ML estimates for materials that may not exist (not simulated directly)

When TeS2 [R-3m] is calculated with ML-HSE06+D3, the total magnetic moment per atom is 0.000 μB per atom. When Ga₂ScN₃ [Pmn2₁] is calculated with ML-r²SCAN, the total magnetic moment per atom is 0.000 μB per atom.